Properties predicted by machine learning (not first-principles results)

ML-r²SCAN+rVV10 gives Yb3ZnPdBr9 (ytterbium zinc palladium bromide) (space group Pnma, no. 62) a bulk modulus K of 27.2 GPa.